* Re (0001) in contact with KBr (001): ML-r2SCAN+rVV10 (remark: this method failed a lab check) work of interfacial separation per unit area 0.47 J/m^2
* Ir (001) in contact with KTaO3 (110): ML-r2SCAN+rVV10 (remark: this method failed a lab check) work of interfacial separation per unit area 1.40 J/m^2